Approximate values from a learned model for possibly hypothetical materials (not first-principles results):

- Pd3K2S (P4132), (211) surface: ML-r2SCAN meta-GGA workfunction 2.66 eV
- Cr3Ga in contact with InGaP2 (001): ML-r2SCAN with HSE06 band edges (remark: this method failed a lab check) Schottky barrier to the conduction band 0.80 eV
- Tl (10-10) contact to 1L WSSe (S side down): ML-r2SCAN+rVV10 with HSE06 band edges (remark: this method failed a lab check) Schottky barrier to the conduction band 0.24 eV
- Y2Au on AlAs(001): ML-r2SCAN with HSE06 band edges (remark: this method failed a lab check) Schottky barrier to the conduction band 0.35 eV
- HfRh3 on O-terminated diamond(111): ML-r2SCAN with HSE06 band edges (remark: this method failed a lab check) Schottky barrier to the conduction band 3.80 eV
- YNi2Ge (R-3m), (01-18) surface: ML-r2SCAN meta-GGA workfunction 3.72 eV
- AlSb/Al0.375Ga0.625Sb heterojunction, coherently strained to (001)-oriented GaAs0.0625Sb0.9375: ML-HSE06+SOC (remark: this method failed a lab check) valence-band offset (first layer minus the second layer) -0.28 eV
- trigonal MgI2 (0001)/Pu2C3-type Y2C3 (100) stack: ML-r2SCAN+rVV10 (remark: this method failed a lab check) work per unit area to separate the interface into two free surfaces 0.39 J/m²
- CuGa3O6 (Cmmm), (021) facet, from the bulk band edges: ML-HSE06 hybrid DFT VBM depth below vacuum 8.29 eV
- Mg4Ta2Ni3O12 (I-42m): ML-r2SCAN+U electron effective mass 1.27 m0
- non-crystalline SiO2-Al2O3 (molar ratio 81.7:18.3): ML-r2SCAN meta-GGA (remark: a learned potential made the glass) predicted band gap E_g including band-tail states 4.81 eV
- Ba7F48Ir8Pd (P1): ML-r2SCAN meta-GGA predicted band gap 0.28 eV
- In0.0625Ga0.9375As0.75Sb0.25/In0.5625Ga0.4375P0.375Sb0.625 heterojunction, coherently strained to (110)-oriented GaSb: ML-HSE06+SOC (remark: this method failed a lab check) valence-band offset (first layer minus the second layer) 0.04 eV
- Au2Ge4La3Tb (R-3m), (01-15) facet: ML-r2SCAN meta-GGA workfunction 3.50 eV
- LaIr2 in contact with InP (110): ML-r2SCAN with HSE06 band edges (remark: this method failed a lab check) Schottky barrier to the conduction band 0.23 eV
- MgN2Sn (Pna2_1), vacant N site: ML-HSE06 hybrid DFT (remark: further charges may be stable) acceptor ionization energy (0/-) 2.50 eV
- α-Pt2Si (100)/orthorhombic RuAs2 (010) interface: ML-r2SCAN+rVV10 with HSE06 band edges (remark: this method failed a lab check) Schottky barrier to the conduction band 0.01 eV
- interface between crystalline ZrC and a-Al2O3: ML-r2SCAN meta-GGA (remark: a learned potential made the glass; this method failed a lab check) gate electrode EWF 4.32 eV
- Al2B2F2O6Sn (I4_1/amd), H substitutional on O: ML-r2SCAN with HSE06 band edges (remark: further charges may be stable) donor level (+/0) above E_v 3.09 eV
- La9Sc5Ge4RuRh3 (P4/mmm): ML-r2SCAN meta-GGA B_0 65 GPa
- interface between a-Al0.9Zn0.1O1.45 and InGaAs2: ML-r2SCAN with hybrid band edges, after melting in r2SCAN (remark: this method failed a lab check) conduction-band offset (insulator minus the semiconductor) 2.72 eV
- hexagonal Mg (0001)/trirutile MgSb2O6 (100) interface: ML-r2SCAN+rVV10 with HSE06 band edges (remark: this method failed a lab check) Schottky barrier to the conduction band -0.47 eV
- CdC12N2H10F2 (Fmmm), (131) facet, from the bulk band edges: ML-HSE06 hybrid DFT VBM depth below vacuum 6.67 eV
- Al2CaO4 (P2_1/m), Na substitutional on Al: ML-r2SCAN with HSE06 band edges (remark: further charges may be stable) acceptor ionization energy (0/-) 1.48 eV
- NV2 (P-31m): ML-r2SCAN meta-GGA (remark: without LO-TO splitting) highest optical phonon frequency at Γ 661 cm^-1
- K2YCl4·H2O (Pbam): ML-r2SCAN meta-GGA electron effective mass 2.00 m0
- NiO8Sr4Ta (Cmmm): ML-r2SCAN+U and HSE06 static ε_r 17.9
- tetragonal BaO2 (001)/L-Mg2NF (101) stack: ML-r2SCAN+rVV10 (remark: this method failed a lab check) work per unit area to separate the interface into two free surfaces 0.72 J/m²
- BeCuNaS4Sn (I-4), Ta substitutional on Cu: an ML model of the study of a defect (r2SCAN, against HSE06's band edges) (remark: further charges may be stable) mid-gap defect formation energy in the most favourable chemical-potential limit 3.81 eV
- As4Co3La2Rh (P-4m2): ML-r2SCAN meta-GGA plasma energy 2.76 eV
- BaMo2O8Sr (Cm), neutral vacant O site, O-rich conditions: ML-r2SCAN+U E_form 4.89 eV
- non-crystalline Ge42Se24S19Sb15: ML-r2SCAN with HSE06's shift (remark: a learned potential made the glass; this method failed a lab check) predicted Tauc gap 0.66 eV